# Surrogate-model predictions for materials that may not exist (not first-principles results)

compound; symmetry; case; theory; result
orthorhombic Ga₃SiN; Cmcm; V(Si)⁰ defect, at the Si-rich extreme; ML-r²SCAN; formation energy 0.43 eV
monoclinic Cr₂LuRbO₈; C2/m; -; ML-r²SCAN; electronic permittivity 3.16
Pt3Sn(111) on HfO2(001) (baddeleyite structure); -; -; ML-r2SCAN+rVV10 with HSE06 band edges; electron barrier 2.17 eV
cubic AcLi₂Se₃S₃; P2₁3; -; ML-r2SCAN+rVV10; shear modulus 14.9 GPa